Machine-learning estimates for real and hypothetical materials:

We ran ML-GW (G0W0 from r2SCAN) on Sr2SbO6P (I4/m) and found that its estimated bandgap is 4.77 eV.
When monolayer ZrSe2 on RuO2(110) is calculated with ML-r2SCAN+rVV10, the unrelaxed work of separation W_sep is 0.33 J m-2.
We ran ML-r2SCAN+U on a (10-1)-oriented Mo4Cr2Zn3S14O7 surface (P21) and found that its surface energy per unit area is 0.28 J m-2.
We ran ML-r2SCAN+D3 on melt-quenched amorphous Si23Ga19Se47Te11 (remark: a learned potential made the glass) and found that its E_form is -0.38 eV per atom.
We ran ML-r2SCAN on MgAg2Co2 (P-3m1) and found that its intraband plasma frequency is 5.95 eV.
When F and O on each other's sites in GePO3F (P21/c) (charge: 0) is calculated with ML-r2SCAN+rVV10, the total energy change on exchanging the positions of two nearby atoms is 1.00 eV.
When amorphous Al17Ge17S66 is calculated with ML-r2SCAN+D3 (remark: a learned potential made the glass), the E_form is -0.61 eV per atom.
When Mg6Au2Rh (P1) is calculated with ML-r2SCAN, the K0 is 74 GPa.
When Hg3Fe6GeO14 (P4/mmm) is calculated with ML-r2SCAN, the K0 is 158 GPa.
We ran ML-r2SCAN on Al and Zr on each other's sites in AlZr (Cmcm) (charge: 0) and found that its total energy change on exchanging the positions of two nearby atoms is 2.44 eV.
When Sn4PoSe3 (Pm-3m) is calculated with ML-HSE06, the estimated bandgap is 0.00 eV.
When GaYRb2Si4O12 (C2/c) is calculated with ML-r2SCAN, the ion-clamped dielectric constant is 2.66.